At the ML-r²SCAN+rVV10 level, potassium scandium thorium selenide (K₃Sc₂ThSe₆) (C2/m) shows a heat of formation of -1.85 eV per atom.

According to ML-r2SCAN meta-GGA, sodium gallium antimonide (NaGaSb) (C2/m) has a heat of formation of -0.36 eV per atom.

At the ML-r²SCAN+rVV10 level, SnFe₂CuC₂O₄F₁₂ (C2/c) shows a heat of formation of -2.17 eV per atom.

At the ML-r2SCAN meta-GGA level, Au2Nb12N11 (P63/mmc) shows a heat of formation of -1.13 eV per atom.

At the ML-r2SCAN meta-GGA level, cesium cadmium zinc oxide (Cs₂CdZn₂O₄) (C2/m) shows a heat of formation of -1.42 eV per atom.

At the ML-r²SCAN+rVV10 level, Al₄InTe₈Rh (I4̄2d) shows a heat of formation of -0.44 eV per atom.

At the ML-r2SCAN meta-GGA level, Nb₃MoIr₄ intermetallic (Pmmm) shows a heat of formation of -0.53 eV per atom.

At the ML-r²SCAN+rVV10 level, AuMg₃ intermetallic (P4₂/mnm) shows a heat of formation of -0.40 eV per atom.

At the ML-r2SCAN meta-GGA level, Ca₂Y₂Ni₂Pt₉ intermetallic (F4̄3m) shows a heat of formation of -0.88 eV per atom.

According to ML-r2SCAN meta-GGA, Sn₂Co₁₅In₃Y₉Ca₆ (Cmcm) has a heat of formation of -0.24 eV per atom.

According to ML-r²SCAN+rVV10, La2YSb25Ir8Pd (I-4m2) has a heat of formation of -0.50 eV per atom.

At the ML-r2SCAN meta-GGA level, thorium nickel boride (ThNi₂B₂) (P4/nbm) shows a heat of formation of -0.48 eV per atom.

According to ML-r²SCAN+rVV10, C9H14N3O10S3Tb (P-1) has a heat of formation of -0.79 eV per atom.

According to ML-r2SCAN meta-GGA, Y₅RhAu₂ intermetallic (Pbam) has a heat of formation of -0.74 eV per atom.

At the ML-r²SCANh level, ordered LiCd₀.₁₂₅Zn₁.₈₇₅GaS₄ (I4̄) shows a heat of formation of -1.10 eV per atom.

According to ML-r2SCAN meta-GGA, LaGeP2 (C2/m) has a heat of formation of -0.88 eV per atom.

According to ML-r²SCAN+rVV10, ordered Mg₀.₅Hg₀.₂₅Cd₀.₂₅S (Pc) has a heat of formation of -1.07 eV per atom.

According to ML-r²SCAN+rVV10, TlK₂BSe₃ (P2₁/m) has a heat of formation of -0.86 eV per atom.

At the ML-r2SCAN meta-GGA level, Y4SbAsS2 (P2/m) shows a heat of formation of -1.90 eV per atom.

According to ML-r²SCAN+U, SrSnC₂O₆ (R3̄c) has a heat of formation of -1.93 eV per atom.

At the ML-r2SCAN meta-GGA level, calcium iridium silicide (Ca₂Ir₃Si₅) (Ibam) shows a heat of formation of -0.86 eV per atom.

At the ML-r2SCAN meta-GGA level, Al₃N₄H₃ (R3m) shows a heat of formation of -1.04 eV per atom.

According to ML-r2SCAN meta-GGA, Fe₂Sn₈Ga intermetallic (C2/m) has a heat of formation of 0.19 eV per atom.

At the ML-r2SCAN meta-GGA level, cesium tin copper fluoride (Cs₂SnCuF₆) (Fm3̄m) shows a heat of formation of -2.49 eV per atom.